Estimated by a model fitted to DFT

monoclinic HfO2, K at an interstitial site with an interstitial Cu atom as its nearest neighbour / ML-predicted HSE06 (remark: shallow levels aren't counted) / energy of the +3/+2 transition above the valence band top: 2.14 eV